Neural-network predictions for possibly hypothetical materials (not simulated directly):

Ba2SeS6 (P-1), at 300 K by ML-r2SCAN+rVV10 → isotopically pure lattice thermal conductivity 1.1 W/(m K)
CaSO3 (P21/c), (10-2) surface by ML-r2SCAN → ionization potential 6.2 eV
amorphous 71.2TiO₂-14.7SiO₂-4.7Ta₂O₅-9.4BaO (mol%) by ML-r2SCAN+rVV10 (remark: a learned potential made the glass) → density 4.3 g/cm³
amorphous Si96Ca4 oxynitride with 73% N by ML-r2SCAN+rVV10 (remark: a learned potential made the glass) → Young's modulus 202 GPa
F4̄3m GaP (110)/Fdd2 PdF₄ (100) heterojunction by ML-r2SCAN+rVV10 with HSE06 band edges → valence offset (film less substrate) 1.4 eV
amorphous 61SiO₂-32MgO-7TiO₂ (mol%) by ML-r2SCAN (remark: a learned potential made the glass) → estimated gap with tail states 3.2 eV
amorphous Zn62Ge23Co8Al7 oxide by ML-r2SCAN (remark: a learned potential made the glass) → static dielectric constant 11
I-42d CuGaSe2(110) on P63/mmc BN(0001), fit 2 by ML-r2SCAN+rVV10 (remark: this method failed a lab check) → work of separation 0.3 J/m²
AgCoTeO₆ (P2₁/m) by ML-r2SCAN+U → hole mass 3 m_e
amorphous W48Ti52 by ML-r2SCAN (remark: a learned potential made the glass) → density 11.3 g/cm³
P6/mmm TiB2(10-12) on P41212 TeO2(101) by ML-r2SCAN+rVV10 with HSE06 band edges (remark: this method failed a lab check) → electron barrier 1.5 eV
Ca₅Fe₆V₄O₂₄ (I4₁22) by ML-HSE06 → estimated band gap 3.4 eV
FeCo3Pt2 (P4/mmm) by ML-r2SCAN → resistivity at 300 K 5 μΩ cm
ZrSe₂ monolayer on a NbN (100) electrode by ML-r2SCAN+rVV10 → unrelaxed work of separation 1.4 J/m²
Li₉Ag₄ (Fmm2), (010)-oriented surface by ML-r2SCAN → surface energy 0.6 J/m²
Y₂Co₂Cu₃Ge₄Pd₇ (Pmm2) by ML-r2SCAN → mean linear thermal expansion at 300 K 13 ppm/K
RuSi₂₆C₂₇ (F4̄3m) by ML-r2SCAN → static permittivity 10
Sc₃Ti₃Be₄V₂B₁₂ (I4mm) by ML-r2SCAN → bulk modulus 199 GPa
Rb2NiF4 (I4/mmm) by ML-r2SCAN+U and HSE06 → static permittivity 5.4
amorphous Fe57Co27Hf16 by ML-r2SCAN (remark: a learned potential made the glass; the modulus is about 15% above a fully relaxed glass's) → Young's modulus 142 GPa
KYHf₃CN₄ (Imm2), B on the C site by ML-HSE06 (remark: further charges may be stable) → transition level above valence band (0/-1) 0.5 eV
Ag₃InHfO₅ (P3̄1m) by ML-r2SCANh (remark: without LO-TO splitting) → top optical phonon 683 cm⁻¹
Bi₂Se₃ monolayer on a Rh (110) electrode by ML-r2SCAN+rVV10 with HSE06 band edges (remark: this method failed a lab check) → electron barrier -0.5 eV
Ba2V3O9 (P21/c) by ML-r2SCAN+U → mean electron mass 13 electron masses